GaAs0.875Sb0.125/ZnSe on InP(001) was studied in ML-HSE06+SOC (remark: this method failed a lab check), where its electron barrier from the first layer into the second equals 0.4 eV.
Within ML-HSE06+SOC, Zn0.1875Mg0.8125S0.1875Se0.8125/In0.5Ga0.5As0.5625P0.4375 on In0.81Al0.19As(001) (remark: this method failed a lab check) is found to have an electron barrier from the first layer into the second of -0.8 eV.
Within ML-HSE06+SOC, InAs0.875P0.125/In0.3125Al0.3125Ga0.375As on GaAs(001) (remark: this method failed a lab check) is found to have an electron barrier from the first layer into the second of 0.6 eV.
Within ML-HSE06+SOC, aluminum arsenide/Hg0.0625Zn0.9375S0.625Se0.25Te0.125 grown on GaAs(001) (remark: this method failed a lab check) is found to have an electron barrier from the first layer into the second of -0.2 eV.